Estimates for ideal, clean interfaces

L10 MnPt (001)/cubic ZnAl2O4 (100) interface; ML-r2SCAN+rVV10 (remark: this method failed a lab check: work of separation); separation work 2.76 J m⁻²
Ir (111) on a Ta2B (101) substrate; ML-r2SCAN+rVV10 (remark: this method has passed no lab check, and failed one on pairs that react); ideal work of separation (W_sep) 5.41 J m⁻²
orthorhombic RuP2 (010)/tetragonal CuGaSe2 (103) interface; ML-r2SCAN+rVV10; separation work 1.13 J m⁻²
cubic CoSi (100)/hexagonal BN (0001) interface; ML-r2SCAN+rVV10 (remark: this method failed a lab check: work of separation); separation work 0.43 J m⁻²
orthorhombic Y3Ge5 (001)/cubic ZnS (110) interface; ML-r2SCAN+rVV10 (remark: this method failed a lab check: work of separation); separation work 0.77 J m⁻²
Pm-3m YZn(110) on P-1 HfZrO4(001) [baddeleyite (001)]; ML-r2SCAN+rVV10 (remark: this method failed a lab check: work of separation); separation work 2.06 J m⁻²
P4/mmm BaNb4O6(100) on P-3m1 Nd2O2Se(01-11); ML-r2SCAN+rVV10 (remark: this method failed a lab check: work of separation); separation work 1.58 J m⁻²
bcc V (100)/orthorhombic RuB2 (001) interface; ML-r2SCAN+rVV10; separation work 5.48 J m⁻²